Surrogate-model predictions for possibly hypothetical materials (not first-principles results):

crystal  space group  method  room-temperature resistivity [micro-ohm cm]
ordered YSi0.5Ge1.5Ni5  Fm-3m  ML-DFT (r2SCAN)  49